Estimates, from a fitted model

ML-estimated band gap [eV]
HoBiTeSO (P4/nmm) is 0.44
Cu4Ge0.3Sn0.7S4 is 1.21
OsIn2 is 0.13
Cr1 Na1 O8 S2 is 3.14
RbSc(SO4)2 is 5.92
Y0.03P3.97N5 is 3.45
RbY(TiO3)2 is 3.34
H7C5S2Br2ClO is 3.23